Estimated by a model fitted to DFT

compound, space group, case, method, remark, result
θ-Al2O3, C2/m, N_O-Na_Al pair, surrogate HSE06, shallow levels aren't counted, E_C − ε(-1/-2) 3.63 eV
argutite (GeO2), -, interstitial Fe directly beside the Sn-on-Ge substitution, ML-predicted HSE06, shallow levels aren't counted, transition level below conduction band (+2/+1) 1.76 eV